Compound, Space group, Functional, Estimated band gap [eV]
rhombohedral La₃Pd₂Ag₄ intermetallic, "R-3m, No. 166", ML-DFT (r2SCAN), 0.00